Estimates, from a fitted model

For each compound: ML-estimated energy gap [eV]; ML-estimated thermal conductivity [W/mK]; ML-estimated high-frequency relative permittivity; ML-estimated highest phonon frequency [cm⁻¹]
NaCeFe$_{2}$As$_{8}$: 0.24 2.2 19.1 317
K$_{3}$LaN$_{0.04}$O$_{8}$V$_{1.96}$: 3.7 1.7 3.19 951
Rb$_{2}$Ga$_{2}$Cu$_{2}$Se$_{5}$S: 1.4 0.79 5.5 347
BrCsHgSe: 2.7 0.35 4.05 238
DyCdGaS$_{4}$: 2.9 1.7 5.6 370
Ge0.1Sn0.9AlBO4: 3.8 3.3 3.94 1240
CuSbPbS₁.₉Se₁.₁: 1.1 0.55 11.6 312
BiCu$_{3}$ZrSe$_{4}$: 1.1 0.9 10.2 248
Sr$_{2}$In$_{0.15}$Bi$_{1.85}$O$_{2}$S$_{3}$: 1.8 1.0 7.4 573
SrLa$_{2}$Te$_{5}$O$_{14}$: 3.8 1.1 4.16 764
Cs1.9Na0.1GeP2Se6: 1.9 0.58 5.4 441
Cs$_{3}$Bi$_{0.45}$Sb$_{1.55}$Br$_{9}$: 2.4 0.27 4.42 209
RbYHgSe3: 2.4 0.72 5.8 226
CsLi3(SeO3)2: 5.0 1.2 2.81 864
Sr$_{7}$HgIr$_{2}$O$_{12}$: 0.8 1.7 5.3 646
NaZrSbS$_{4}$ (Imma, no. 74): 1.8 1.1 6.8 366